Estimates for ideal, clean interfaces

{"compound": "TiRu(111) (Pm-3m)/AgCuS(001) (Cmcm) interface", "method": "ML-estimated r²SCAN+rVV10", "remark": "this method failed a lab check: work of separation", "work of separation (WoS) [J/m²]": 3.22}
{"compound": "Pm-3m HfRu(100) on Fm-3m Au(100)", "method": "ML-estimated r²SCAN+rVV10", "work of separation (WoS) [J/m²]": 4.21}
{"compound": "LaSn₃(100) (Pm-3m)/V₅Si₃(100) (I4/mcm) interface", "method": "ML-estimated r²SCAN+rVV10", "work of separation (WoS) [J/m²]": 3.34}
{"compound": "Si₃N₄(10-10) (P6₃/m)/BaSnF₆(10-10) (R-3) interface", "method": "ML-estimated r²SCAN+rVV10", "work of separation (WoS) [J/m²]": 0.9}
{"compound": "AuSn₄(001) (Ccce)/K₃P(10-10) (P6₃/mmc) interface", "method": "ML-estimated r²SCAN+rVV10", "remark": "this method failed a lab check: work of separation", "work of separation (WoS) [J/m²]": 1}
{"compound": "Immm V3B4(001) on Fddd TiSi2(111)", "method": "ML-estimated r²SCAN+rVV10", "work of separation (WoS) [J/m²]": 4.09}
{"compound": "Cmcm CaAg(001) on Pm-3m HoMg(110)", "method": "ML-estimated r²SCAN+rVV10", "work of separation (WoS) [J/m²]": 1.56}
{"compound": "FeSn(10-10) (P6/mmm)/CaCd₂As₂(10-11) (P-3m1) interface", "method": "ML-estimated r²SCAN+rVV10", "remark": "this method failed a lab check: work of separation", "work of separation (WoS) [J/m²]": 0.84}
{"compound": "Ba₃SnO(100) (Pm-3m)/CoPt(001) (P4/mmm) interface", "method": "ML-estimated r²SCAN+rVV10", "work of separation (WoS) [J/m²]": 2.56}
{"compound": "P-3m1 PdTe2(0001) on P-3m1 BaMg2Sb2(0001)", "method": "ML-estimated r²SCAN+rVV10", "remark": "this method failed a lab check: work of separation", "work of separation (WoS) [J/m²]": 0.65}
{"compound": "Ta₄N₅(001) (I4/m)/NaI(100) (Fm-3m) interface", "method": "ML-estimated r²SCAN+rVV10", "remark": "this method failed a lab check: work of separation", "work of separation (WoS) [J/m²]": 0.57}
{"compound": "InTaO₄(110) (P2/c)/CaAgAs(10-10) (P-62m) interface", "method": "ML-estimated r²SCAN+rVV10", "work of separation (WoS) [J/m²]": 1.47}
{"compound": "PtCoO₂(0001) (R-3m)/MoTe₂(001) (P2₁/m) interface", "method": "ML-estimated r²SCAN+rVV10", "work of separation (WoS) [J/m²]": 2.6}
{"compound": "Re(0001) (P6₃/mmc)/LaPb₃(111) (Pm-3m) interface", "method": "ML-estimated r²SCAN+rVV10", "work of separation (WoS) [J/m²]": 2.5}
{"compound": "P21/c Co2Al9(001) on I4/mmm TaNi2(001)", "method": "ML-estimated r²SCAN+rVV10", "work of separation (WoS) [J/m²]": 4.5}
{"compound": "Nb₃Se₄(11-20) (P6₃/m)/Co(100) (Fm-3m) interface", "method": "ML-estimated r²SCAN+rVV10", "work of separation (WoS) [J/m²]": 1.85}